Properties predicted by machine learning (not simulated directly)

ML-r2SCAN with HSE06 band edges run on AgInSe2 (space group Pna21), Ag interstitial (remark: further charges may be stable) finished: trap level Et − Ev (1+/0) = 1.02 eV
ML-r2SCAN+rVV10 with HSE06 band edges run on Sr3In2P4 (space group Pnnm), La substituting for Sr (remark: further charges may be stable) finished: trap level Et − Ev (1+/0) = 1.33 eV
ML-r2SCAN with HSE06 band edges run on Ca21Zr3Mo7O49 (space group P1), Ca interstitial (remark: further charges may be stable) finished: trap level Et − Ev (1+/0) = 2.69 eV
ML-r2SCAN with HSE06 band edges run on Mg3Al3B4IO13 (space group P21), O vacancy (remark: further charges may be stable) finished: trap level Et − Ev (1+/0) = 2.82 eV